A fitted model's guesses for materials that may not exist (not first-principles results).

barium pyrovanadate (C2/m) by ML-r2SCAN → effective mass of holes 3.6 m0
glassy 90.1ZnO·9.9Al2O3 by ML-r2SCAN (remark: a learned potential made the glass) → low-frequency dielectric constant 11.3
SrGe0.75Ti0.25O3/barium stannate heterojunction, strained to PrScO3 (001) by an ML model of a dielectric-dependent hybrid + spin-orbit coupling (remark: this method failed a lab check) → Ev(SrTi0.25Ge0.75O3) - Ev(BaSnO3) 0.86 eV
TbGd3Mn3Cr2O14 (P2/m) by ML-r2SCAN (remark: 4f levels left out) → predicted bandgap 0.37 eV
calcium orthogermanate (C2/m), Ge-on-Ca antisite (GeCa), in the growth environment that most promotes this defect by ML-r2SCAN with HSE06 band edges (remark: further charges may be stable) → formation energy for EF in the middle of the band gap 1.05 eV
TlGaSe2 (C2/c) by ML-r2SCAN → shear modulus G 10.5 GPa
ruthenium(11-20)/monolayer zirconium nitride chloride contact by ML-r2SCAN+rVV10 with HSE06 band edges (remark: this method failed a lab check) → φBn 0.00 eV
Ca3SbP (Cmcm), Mg on Sb's site by ML-r2SCAN+rVV10 with HSE06 band edges (remark: further charges may be stable) → (+1/0) donor level above the valence band 0.49 eV
barium oxide (100)/tin(IV) fluoride (001) heterointerface by ML-r2SCAN+rVV10 with HSE06 band edges → Ev(BaO) - Ev(SnF4) 4.62 eV
Pt2NS6 (P42/mnm) by ML-HSE06 → predicted bandgap 0.00 eV
ordered CdAs0.25P0.75 (P2_1) by ML-r2SCAN+rVV10 → effective mass of holes 0.52 m0
SrSc7Ge7TeN7O17 (P-6m2) by ML-r2SCAN (remark: without LO-TO splitting) → top zone-centre optical mode 915 1/cm